## β-Al0.25In0.5Ga1.25O3/β-(In0.125Ga0.875)2O3 heterojunction, coherently strained to (001)-oriented β-Al0.75Ga1.25O3
an ML model of a dielectric-dependent hybrid + SOC results
remark: this method failed a lab check
ΔE_v (first layer relative to the second layer): 0.20 eV

## LiReO4 (space group I4_1/a, tetragonal)
an ML model of an optimally tuned hybrid with spin-orbit coupling results
estimated energy gap: 6.38 eV

## InGaAs (In content 37.5%)/In0.25Ga0.75As0.75P0.25 heterojunction, coherently strained to (001)-oriented GaAs0.5625P0.4375
ML-HSE06 + SOC results
remark: this method failed a lab check
ΔE_v (first layer relative to the second layer): 0.20 eV

## HfZrN2IBr (space group P2), (021) surface
ML-DFT (r2SCAN) results
valence band maximum below the vacuum level: 5.95 eV

## BaMoO3(SeO3) (space group P2_1/c, monoclinic), Na-on-Ba substitution
ML-hybrid DFT (HSE06) results
remark: further charges may be stable
transition level ε(+1/0) measured from the VBM: 0.62 eV

## amorphous Si53Al47 oxynitride with 30% N
ML-r2SCAN+rVV10 results
remark: a learned potential made the glass
modulus of elasticity in tension: 150 GPa

## amorphous Al78Sc22 oxide
ML-DFT (r2SCAN) results
remark: a learned potential made the glass
static dielectric constant ε_0: 10.7

## Sn(100) on MgSiN2(100) (β-NaFeO2 structure)
ML-r2SCAN+rVV10 with HSE06 band edges results
Schottky barrier height for electrons: 3.16 eV

## Ba8Tl3Ni2AsSe10 (space group P1, triclinic)
ML-r2SCAN+rVV10 results
estimated energy gap: 0.55 eV

## YbNi4Ag(100) surface (space group F-43m, cubic)
ML-DFT (r2SCAN) results
WF: 4.31 eV

## Au (001)/SrO (001) interface
ML-r2SCAN+rVV10 with HSE06 band edges results
Schottky barrier height for electrons: 3.03 eV

## single-layer TiS3/graphite interface
ML-r2SCAN+rVV10 with HSE06 band edges results
remark: this method failed a lab check
Schottky barrier height for electrons: 0.30 eV

## MnRuF6 (space group P2_1/c, monoclinic)
ML-r2SCAN+U results
modulus of rigidity: 21.3 GPa

## InGaSb (In content 25%)/SiGe (Ge content 12.5%) heterojunction, coherently strained to (001)-oriented InP
ML-HSE06 + SOC results
remark: this method failed a lab check
ΔE_c (second layer relative to the first layer): -0.73 eV

## ordered Hf0.25Ti0.75B2 (space group P6/mmm, hexagonal)
ML-DFT (r2SCAN) results
estimated energy gap: 0.00 eV

## K6CdTe4 (space group P6_3mc, hexagonal)
ML-r2SCAN+rVV10 results
E_form: -1.14 eV/atom